# Machine-learning estimates for possibly hypothetical materials (not simulated directly)

ML-r²SCAN gives the (100) surface of AcZrAlPt (C2/m) a surface energy γ of 0.99 J/m^2.